Predictions of a model fitted to DFT for materials that may not exist:

Compound, Space group, Case, Method, Remark, Result
a-SiO2/a-HfO2 heterostructure with a ternary oxide interlayer of 75 cation% Lu and 25 cation% Sm, -, -, ML-r²SCAN, a learned potential made the glass; this method failed a lab check; the HfO2 is largely crystalline, Vth change -0.300 V
interface between YGa6 and Si(111), -, -, ML-r2SCAN with HSE06 band edges, this method failed a lab check, Schottky barrier to the conduction band 0.39 eV
Cr3Ge2, "P4/mbm, no. 127", -, ML-r²SCAN, -, average linear thermal expansion coefficient at room temperature 17.4 10⁻⁶/K
"In0.0625Ga0.9375As0.6875P0.3125/GaAsSb (25% Sb) heterojunction, (110) orientation, at the in-plane lattice constant of GaAs0.625Sb0.375", -, -, ML-HSE06+SOC, this method failed a lab check, electron barrier from In0.0625Ga0.9375As0.6875P0.3125 into GaAs0.75Sb0.25 0.10 eV
a-(Y2O3)0.481(SiO2)0.311(ZnO)0.207, -, -, ML-r2SCAN with HSE06's shift, a learned potential made the glass; this method failed a lab check, predicted band gap energy by the Tauc method 5.20 eV
TiMo2, "Fd-3m, no. 227", (311) slab, ML-RPBE, -, C adsorption energy (RPBE) 0.35 eV
orthorhombic La3TaO7(001)/β-Mg2Si(111) junction, -, -, ML-r2SCAN+rVV10 with HSE06 band edges, -, hole barrier from La3TaO7 into Mg2Si -3.87 eV
Cs6Na2BeSi2Sb6, "P-1, no. 2", "pair of Si_Be and Be_Si antisite defects, charge: 0", ML-r2SCAN+rVV10, -, swap energy ΔE_swap for two nearby atoms 0.91 eV
"AlGaN (75% Al)/InGaN (18.75% In) heterojunction, (10−10) orientation, at the in-plane lattice constant of AlN", -, -, ML-HSE06+SOC, this method failed a lab check, electron barrier from Al0.75Ga0.25N into In0.1875Ga0.8125N -1.37 eV
CsScAl4CTe2S4, "I-4m2, no. 119", (100) slab, ML-r²SCAN, -, ionization potential 5.31 eV
amorphous Ti70Cu30 oxide, -, -, ML-r2SCAN with HSE06's shift, a learned potential made the glass; this method failed a lab check, predicted band gap energy by the Tauc method 3.76 eV
Y2Fe3Ir, "I-4m2, no. 119", -, ML-r²SCAN, -, Drude plasma energy ħΩ_p 2.53 eV
"Cd3Ta in contact with a-Al2O3, with 2 interfacial O atoms per nm²", -, -, ML-r²SCAN, a learned potential made the glass, rigid work of separation 1.63 J/m^2
Y2PuTa3O7, "P31m, no. 157", -, ML-r2SCAN+rVV10, -, shear modulus 98 GPa
Ba2LaAg5S6, "C2/m, no. 12", Na incorporated on the Ba sublattice (Na_{Ba}), ML-HSE06, further charges may be stable, (0/-) thermodynamic transition level above the valence band edge 0.00 eV
OTa2Os5B2, "P4/mbm, no. 127", -, ML-r²SCAN, -, predicted band gap 0.00 eV
"LaGaO3/CaHfO3 heterojunction, (001) orientation, at the in-plane lattice constant of PbHfO3", -, -, an ML model of a dielectric-dependent hybrid+SOC, this method failed a lab check, hole barrier from LaGaO3 into CaHfO3 0.46 eV
a-(In2O3)0.351(SiO2)0.649, -, -, ML-r2SCAN+rVV10, a learned potential made the glass, mass per unit volume 4.64 g/cc
PtSi on CdSe(000-1), -, -, ML-r²SCAN, -, γ_int 0.85 J/m^2
hexagonal TaSi2(10-10)/orthorhombic YAlO3(001) interface, -, -, ML-r2SCAN+rVV10, this method failed a lab check, work of separation 2.15 J/m^2
amorphous SiO2/HfO2 with an oxide layer of 75% La and 25% Sm, -, -, ML-r²SCAN, a learned potential made the glass; this method failed a lab check; the HfO2 is largely crystalline, Vth change -0.613 V
TiN(100)–1L ZrNCl interface, -, -, ML-r2SCAN+rVV10, -, unrelaxed W_sep 0.80 J/m^2
As2U3O12, Pbcn, "O vacancy, in the growth that favours it most", ML-r2SCAN with HSE06 band edges, further charges may be stable, defect formation enthalpy with the Fermi energy at midgap 1.43 eV
Ce2Ta2O7Cl2, "Ibam, no. 72", -, ML-r2SCAN+U, -, hole effective mass mp* 41 m_0
monolayer GeS on 1T-TaSe2, -, -, ML-r2SCAN+rVV10, -, unrelaxed W_sep 0.32 J/m^2
"hexagonal Al5C3N(0001)/tetragonal YSi2(001) interface, lattice match 2", -, -, ML-r2SCAN+rVV10, this method failed a lab check, work of separation 0.86 J/m^2
"BaTiO3/PbTiO3 heterojunction, (001) orientation, at the in-plane lattice constant of SrSnO3", -, -, an ML model of a dielectric-dependent hybrid+SOC, this method failed a lab check, electron barrier from BaTiO3 into PbTiO3 0.07 eV
SrCa3Zn5Au2, "P1, no. 1", -, ML-r²SCAN, -, Drude plasma energy ħΩ_p 3.76 eV
bilayer AlAgSe3, -, -, ML-r2SCAN+rVV10, this method failed a lab check, work of separation 0.293 J/m^2
Ca2SnS3, "Immm, no. 71", (011) slab, ML-r²SCAN, -, surface energy 0.45 J/m^2
CoNb4O11, "P21/c, no. 14", -, ML-HSE06, -, predicted band gap 3.22 eV
orthorhombic Ca2Si(011)/monoclinic AlGa3N4(010) [wurtzite (11-20)] junction, -, -, ML-r2SCAN+rVV10 with HSE06 band edges, -, hole barrier from Ca2Si into AlGa3N4 2.36 eV